Surrogate-model predictions

| Compound | Functional | Work per unit area to separate the interface into two free surfaces [J m-2] |
|---|---|---|
| LaPb₃(100) covered by tantalum(100) | ML-predicted r²SCAN+rVV10 | 2.16 |